Machine-learning estimates, not calculations

We ran estimated HSE06 on interstitial Mn and Zn occupying one Si site on neighbouring sites in diamond cubic Si in Fd-3m and found that its binding energy, neutral complex from neutral partners is 2.65 eV.

We ran ML-HSE06 on antimony at an aluminum site next to an oxygen atom at an interstitial site in alpha-Al2O3 and found that its stabilization energy of the pair in Sb_Al(+2) + O_i(+1) → Sb_Al–O_i(+3) is -0.91 eV.

We ran surrogate HSE06 on a nearest-neighbor pair of a La_Hf substitution and Cd replacing a Hf atom in monoclinic HfO2 (remark: shallow levels aren't counted) and found that its transition level above valence band (0/-1) is 0.87 eV.

When Mg on Ga's site next to Si on N's site in wurtzite GaN in P63mc is calculated with ML-HSE06 (remark: shallow levels aren't counted), the +2/0 transition level relative to the CBM (downward) is 2.12 eV.